Estimates only: a machine-learned model predicted what each named method would give, and no value below is a calculation or measurement. Some random noise has been added.

Checked the ML-predicted r2SCAN+rVV10 impurity-modified work of separation for the ruthenium(0001)/Ga-terminated Ti₂GaC(0001) interface after the addition of 10.6 atoms of S per square nanometre (remark: this method has passed no lab check, and failed one on pairs that react) and got 1.2 J/m2.
We report the ML-predicted r2SCAN+rVV10 relaxed work of adhesion for the copper(111)/iridium oxide (101) junction incorporating O at 14.3 atoms per nm² (remark: this method has passed no lab check, and failed one on pairs that react) as 2.2 J/m2.
Note on ditungsten carbide (111) coated with palladium(001), with 6.1e14 H atoms per square centimetre at the boundary (remark: this method has passed no lab check, and failed one on pairs that react): relaxed adhesion energy (work per area to split the interface, minimized over which surface keeps the impurity) with ML-predicted r2SCAN+rVV10 is about 3.22 J/m2.
For strontium orthotitanate (001) coated with rhodium(111), with 6.0 H atoms per square nanometre at the boundary (remark: not checked against measurements), the relaxed separation work (lower of the values for leaving the impurity on the film or on the substrate) at the ML-predicted r²SCAN level of theory is 0.8 J/m2.
The separation energy per unit area (after relaxation, impurity kept on the side that minimizes the energy) obtained with ML-predicted r²SCAN for tungsten(110) on niobium nitride (110) with B impurities at 9.7e14 cm⁻² where the two meet (remark: not checked against measurements) is about 3.8 J/m2.
For palladium(001)/magnesium oxide (110) with a sheet density of 4.0e14 H atoms per cm² between film and substrate (remark: this method failed a lab check: a work of adhesion's change between two substrates), we find the ML-predicted r2SCAN+rVV10 interfacial work of separation to be about 1.9 J/m2.
Density functional theory with ML-predicted r2SCAN+rVV10 puts the interfacial work of separation (both surfaces relaxed, impurity retained by the one that binds it more strongly) for barium(110) bonded to molybdenum monocarbide (10-10) with S at an areal density of 10.3 nm^-2 in between (remark: this method has passed no lab check, and failed one on pairs that react) at about 0.5 J/m2.
The impurity-modified work of separation for calcium fluoride (110) coated with titanium nitride (001), with 6.0e14 atoms/cm² of Mn at the boundary (remark: not checked against measurements), according to ML-predicted r²SCAN, is 0.9 J/m2.
Checked the ML-predicted r²SCAN relaxed adhesion energy (work per area to split the interface, minimized over which surface keeps the impurity) for Al₃Sc(111) on zirconium carbide (001) with 0.85 ML of F trapped beneath the film (remark: not checked against measurements) and got 0.9 J/m2.
The work of separation (relaxed, with the impurity staying on whichever surface gives the lower energy) that ML-predicted r²SCAN assigns to the molybdenum(110)/tetragonal zirconia-structured zirconia(101) interface after the addition of a sheet density of 2.9e14 Zr atoms per cm² (remark: not checked against measurements) is about 0.48 J/m2.
The ML-predicted r²SCAN relaxed separation work (lower of the values for leaving the impurity on the film or on the substrate) for rock salt-structured tantalum nitride (110) covered first with Cl at 8.6 atoms per nm² and then with copper(001) (remark: not checked against measurements) is about 0.72 J/m2.
